README: all listed values are machine-learned estimates of what the stated method would give and should not be cited as calculations or measurements. Some random noise has been added.

ML-DFT (r2SCAN) puts the solute segregation energy (energy with the dopant at its preferred interface site less that with it in the semiconductor) for Ru2Si on Ge(110) with Zn on a host lattice site at the interface (remark: an idealized interface) at -1.0 eV.
Going by ML-DFT (r2SCAN), the dopant segregation energy (positive if the dopant prefers the semiconductor interior to every interface site) for a substitutional As atom at the junction of Rh2Ge and Ge(111) (remark: an idealized interface) should be -0.67 eV.
System: a single Sn atom replacing Ge in the interfacial region of Pd (fcc)/Ge(001) (remark: an idealized interface); functional: ML-DFT (r2SCAN); dopant segregation energy: -0.65 eV.
Entry for Al occupying one Ge site at the interface between GdSi2 and Ge(001) (remark: an idealized interface): ML-DFT (r2SCAN) segregation energy (energy change on moving the dopant from inside the semiconductor to its most stable interface site) = -0.7 eV.
The ML-DFT (r2SCAN) data give the minimum segregation energy (interface minus semiconductor interior, at the most favourable site) for Ta at an interstitial site at the Si(001) face beneath a layer of Sc3Si5 (AlB2 type with ordered vacancies) (remark: an idealized interface) as -2.0 eV.
The bulk-to-interface transfer energy (dopant energy at the best interface site minus that in the semiconductor) for the Rh/Si(001) interface with a substitutional Ge atom (remark: an idealized interface), according to ML-DFT (r2SCAN), is -0.18 eV.
The interface segregation energy (lowest-energy interface site minus semiconductor bulk site) that ML-DFT (r2SCAN) assigns to the Yb (fcc)/Si(111) heterointerface hosting substitutional Bi on the Si site (remark: an idealized interface) is about -1.00 eV.
